ML-r2SCAN with HSE06 band edges predicts that YNi deposited on diamond (111) (remark: this method failed a lab check) has a Schottky barrier to the valence band of 1.26 eV.
ML-r2SCAN with HSE06 band edges gives ErSi deposited on SiGe (001) (remark: this method failed a lab check; 4f levels left out) a Schottky barrier to the valence band of 0.50 eV.
ML-r2SCAN with HSE06 band edges predicts that CaSi2 deposited on GaN (10-10) (remark: this method failed a lab check) has a Schottky barrier to the valence band of 2.52 eV.
ML-r2SCAN with HSE06 band edges gives ReO3 on ZnO(10-10) (remark: this method failed a lab check) a Schottky barrier to the valence band of 1.45 eV.
ML-r2SCAN with HSE06 band edges gives TiIr3 deposited on β-Ga2O3 (010) (remark: this method failed a lab check) a Schottky barrier to the valence band of 3.57 eV.
ML-r2SCAN with HSE06 band edges predicts that TaV2 on 4H-SiC(000-1) (remark: this method failed a lab check) has a Schottky barrier to the valence band of 1.93 eV.
ML-r2SCAN with HSE06 band edges gives LaCu2 deposited on 3C-SiC (001) (remark: this method failed a lab check) a Schottky barrier to the valence band of 1.72 eV.
ML-r2SCAN with HSE06 band edges gives RhPb2 on GaN(10-10) (remark: this method failed a lab check) a Schottky barrier to the valence band of 1.82 eV.
ML-r2SCAN with HSE06 band edges predicts that SrSi deposited on O-terminated diamond (001) (remark: this method failed a lab check) has a Schottky barrier to the valence band of 1.96 eV.
ML-r2SCAN with HSE06 band edges gives Zr2Pd deposited on GaAs (001) (remark: this method failed a lab check) a Schottky barrier to the valence band of 0.77 eV.
ML-r2SCAN with HSE06 band edges gives ZrOs on Si(001), with segregated N (remark: this method failed a lab check) a Schottky barrier to the valence band of 0.78 eV.
ML-r2SCAN with HSE06 band edges predicts that FeB4 deposited on CdTe (001) (remark: this method failed a lab check) has a Schottky barrier to the valence band of 0.93 eV.
ML-r2SCAN with HSE06 band edges predicts that Pd2Ge deposited on ZnO (000-1) (remark: this method failed a lab check) has a Schottky barrier to the valence band of 2.00 eV.
ML-r2SCAN with HSE06 band edges gives Rh3Te2 on Ge(001) (remark: this method failed a lab check) a Schottky barrier to the valence band of -0.01 eV.
ML-r2SCAN with HSE06 band edges predicts that RhIn deposited on H-terminated diamond (110) (remark: this method failed a lab check) has a Schottky barrier to the valence band of 0.39 eV.
ML-r2SCAN with HSE06 band edges predicts that La3In on GaN(0001) (remark: this method failed a lab check) has a Schottky barrier to the valence band of 2.61 eV.
ML-r2SCAN with HSE06 band edges gives RhSb deposited on SiGe (110) (remark: this method failed a lab check) a Schottky barrier to the valence band of 0.25 eV.
ML-r2SCAN with HSE06 band edges predicts that HfNi2Si2 deposited on Si (001), with Al segregated at the interface (remark: this method failed a lab check) has a Schottky barrier to the valence band of 0.59 eV.
ML-r2SCAN with HSE06 band edges gives Hf3Rh5 deposited on 4H-SiC (0001) (remark: this method failed a lab check) a Schottky barrier to the valence band of 1.75 eV.
ML-r2SCAN with HSE06 band edges predicts that Hf5Si3 deposited on β-Ga2O3 (001) (remark: this method failed a lab check) has a Schottky barrier to the valence band of 4.29 eV.
ML-r2SCAN with HSE06 band edges predicts that Ni3Sn4 deposited on Si (110) (remark: this method failed a lab check) has a Schottky barrier to the valence band of 0.50 eV.
ML-r2SCAN with HSE06 band edges gives LaGe deposited on InP (110) (remark: this method failed a lab check) a Schottky barrier to the valence band of 1.17 eV.
ML-r2SCAN with HSE06 band edges gives VIr deposited on N-terminated diamond (110) (remark: this method failed a lab check) a Schottky barrier to the valence band of 2.64 eV.
ML-r2SCAN with HSE06 band edges gives Pd3Sn deposited on Si (111), with Sc segregated at the interface (remark: this method failed a lab check) a Schottky barrier to the valence band of 0.61 eV.